Surrogate-model predictions for real and hypothetical materials:

crystal & space group & system & method & remark & result \\
\hline
amorphous Si53Sc47 oxynitride with 35% N & - & - & ML-r2SCAN & a learned potential made the glass & formation energy per atom -2.56 eV/atom \\
La3IrIn5 & P-62m & - & ML-r2SCAN & - & predicted energy band gap 0.00 eV \\
hexagonal Ga$_{25}$LaTe$_{38}$ & P$\bar{6}$m2 & - & ML-HSE06 & - & heat of formation -0.47 eV/atom \\
Pt (111) on a MgO (001) substrate & - & - & ML-r²SCAN+rVV10 with HSE06 band edges & - & n-type Schottky barrier 4.45 eV \\
monoclinic WCa$_2$O$_5$ & C2 & - & ML-r2SCAN & - & static dielectric constant 9.8 \\
trigonal Hf$_2$Ga$_2$Si$_3$Ni$_3$ & P$\bar{3}$m1 & - & ML-r2SCAN & - & bulk elastic modulus 159 GPa \\
InAl3As4 & P-43m & Ti on Al's site & ML-HSE06 & further charges may be stable & transition level ε(0/-1) measured from the VBM 1.60 eV \\
TiV2C & Cmcm & (010) surface & ML-r2SCAN & - & work function φ 3.84 eV \\